junction between PbGe0.75Ti0.25O3 and SrGeO3, strained to SrTiO3 (001) by an ML model of a dielectric-dependent hybrid+SOC (remark: this method failed a lab check) -> conduction band offset of the second layer with respect to the first layer -1.40 eV
CoMo3 (Pm-3n, no. 223), (100) slab by an ML model of the study of adsorption in HSE06+D4 (starting from r²SCAN+rVV10's structures) -> adsorption energy E_ads of CO calculated using HSE06 with the D4 dispersion correction -2.49 eV
a-ZrO2 covered by Re3Y by ML-DFT (r2SCAN) (remark: a learned potential made the glass; this method failed a lab check) -> EWF 3.61 eV
a-Al2O3 covered by crystalline W3Tc, with 4.5 interfacial O atoms per nm² by ML-DFT (r2SCAN) (remark: a learned potential made the glass) -> work of adhesion W_ad for rigid separation 2.01 J m⁻²
RhF2 (Pbam) by ML-DFT (r2SCAN) -> predicted electronic band gap 0.59 eV
Pb2Cr21B6 (Fm-3m, no. 225), (331) slab by ML-RPBE -> H adsorption energy (RPBE) -0.79 eV
amorphous Si92Sn6B2 oxynitride with 74% N by ML-r²SCAN+rVV10 (remark: a learned potential made the glass) -> formation energy per atom (E_form) -1.43 eV/atom
Fe2KCs (Cmcm, no. 63) by ML-DFT (r2SCAN) -> isotopically pure average lattice thermal conductivity at 300 K (r2SCAN, BTE) 0.97 W/m·K
Ba10AsP3S4 (R-3, no. 148), point defect V_S by ML-hybrid DFT (HSE06) (remark: further charges may be stable) -> (−/0) thermodynamic transition level above the valence band edge 1.82 eV
TlSc3B5 (P-3m1, no. 164) by ML-DFT (r2SCAN) -> bulk modulus B 133 GPa
C5H13KBr2O9P2 (P-1, no. 2) by ML-r²SCAN+rVV10 -> hole mass 12.4 m_e
C15H12BrNO2S (P-1, no. 2) by ML-r²SCAN+rVV10 -> hole mass 9.0 m_e
SrLiNaSe2 (C2/m, no. 12) by ML-r²SCAN+rVV10 -> electron effective mass 0.36 m_e
C12H44Cl12In2N6O4 (P-1, no. 2) by ML-r²SCAN+rVV10 -> electron effective mass 1.30 m_e
RbSrBiO3 (P213) by ML-DFT (r2SCAN) -> electronic contribution to the dielectric constant from r2SCAN 3.22
HgMgF4 (P21/c, no. 14), (100) slab by ML-DFT (r2SCAN) -> ionization potential 8.29 eV